| Compound | Space group | Theory | Remark | Result |
|---|---|---|---|---|
| tetragonal LiOH (001)/orthorhombic BaZnOS (010) interface | - | ML-r²SCAN+rVV10 | this method failed a lab check | work of separation 0.28 J/m² |
| La7Co9Si3B4Rh | P-6m2 | ML-DFT (LDA) | - | bulk modulus 131 GPa |
| amorphous titanium niobium oxide (Ti0.5Nb0.5O2.25) | - | ML-r²SCAN+rVV10 | a learned potential made the glass | density 4.22 g/cm³ |
| Ca3Al on amorphous Al2O3 | - | ML-DFT (r2SCAN) | a learned potential made the glass; this method failed a lab check | effective work function 3.24 eV |